# Predictions of a model fitted to DFT for possibly hypothetical materials

A neutral Te vacancy defect in TlSbTe₂ in R3̄m, no. 166 (Te-rich) was studied in ML-r2SCAN+rVV10, where its formation energy E_f equals 1.7 eV.

A neutral B vacancy defect in SrB₂O(OH)₆·2H₂O in P1̄, no. 2 (B-rich) was studied in ML-r2SCAN+rVV10, where its formation energy E_f equals 8.7 eV.

Within ML-r2SCAN+rVV10, a neutral Li vacancy defect in LiBa₂BiSe in P6₃/mmc, no. 194 (Li-rich) is found to have a formation energy E_f of 1.8 eV.

A neutral Bi vacancy defect in Bi₅Ge₃ in I4/mcm, no. 140 (Bi-rich) was studied in ML-r²SCAN, where its formation energy E_f equals 0.2 eV.

A neutral Ba vacancy in Ba3In5 in Cmcm (Ba-rich) was studied in ML-r²SCAN, where its formation energy E_f equals 2.2 eV.

Within ML-r²SCAN, a neutral S vacancy defect in Cs₂Pd₃S₄ in Fmmm, no. 69 (S-rich) is found to have a formation energy E_f of 2.4 eV.

Within ML-r²SCAN, a neutral O vacancy defect in Bi₈Rh₈O₂₇ in R3m, no. 160 (O-rich) is found to have a formation energy E_f of 1.0 eV.

Within ML-r²SCAN, a neutral Ca vacancy in Ca3Ag4Bi4 in Immm (Ca-rich) is found to have a formation energy E_f of 2.4 eV.

A neutral O vacancy defect in K₂MoWO₆ in Fm3̄m, no. 225 (O-rich) was studied in ML-r²SCAN, where its formation energy E_f equals 5.8 eV.

A neutral S vacancy defect in Mn₂GaCrS₄ in P2₁/m, no. 11 (S-rich) was studied in ML-r²SCAN, where its formation energy E_f equals 2.9 eV.

Within ML-r²SCAN, a neutral Se vacancy defect in Ca₂SnSe₄ in Pnma, no. 62 (Se-rich) is found to have a formation energy E_f of 1.8 eV.

Within ML-r²SCAN, a neutral Zr vacancy defect in Zr₁₃Ge₁₁Cu₂Pb₁₃ in R3, no. 146 (Zr-rich) is found to have a formation energy E_f of 1.4 eV.

A neutral Al vacancy defect in Ba₅Zn₄Al in P4/mmm, no. 123 (Al-rich) was studied in ML-r²SCAN, where its formation energy E_f equals 0.3 eV.

Within ML-r²SCAN, a neutral Mg vacancy defect in MgO (Mg-rich) is found to have a formation energy E_f of 9.3 eV.

A neutral S vacancy in MgCrWS7O3 in P1 (S-rich) was studied in ML-r²SCAN, where its formation energy E_f equals 0.3 eV.

A neutral O vacancy defect in ScAsO₃ in Pnma, no. 62 (O-rich) was studied in ML-r²SCAN, where its formation energy E_f equals 4.3 eV.

A neutral O vacancy defect in CGe₂O₆ in P4₂/mnm, no. 136 (O-rich) was studied in ML-r²SCAN, where its formation energy E_f equals 4.1 eV.

A neutral O vacancy defect in RbSc₃Zr₄B₁₂O₂ in P6̄m2, no. 187 (O-rich) was studied in ML-r²SCAN, where its formation energy E_f equals 6.1 eV.

Within ML-r²SCAN, a neutral Si vacancy defect in Ba₃Ga₂Si₃O₁₂ in Ia3̄d, no. 230 (Si-rich) is found to have a formation energy E_f of 13.2 eV.

A neutral S vacancy defect in Ag₂HgSnTeS₃ in Cm, no. 8 (S-rich) was studied in ML-r2SCAN+rVV10, where its formation energy E_f equals 1.3 eV.

A neutral Ti vacancy defect in MnTiTe₂ in Pc, no. 7 (Ti-rich) was studied in ML-r²SCAN, where its formation energy E_f equals 1.2 eV.

Within ML-r²SCAN, a neutral Sn vacancy defect in N₅Sn₃ in P6₃/mcm, no. 193 (Sn-rich) is found to have a formation energy E_f of 1.4 eV.

Within ML-HSE06+D3, a neutral S vacancy defect in Bi₃InS₆ in R3m, no. 160 (S-rich) is found to have a formation energy E_f of 1.8 eV.

A neutral O vacancy defect in Ba₂LaNbO₆ in Fm3̄m, no. 225 (O-rich) was studied in ML-r²SCAN, where its formation energy E_f equals 6.5 eV.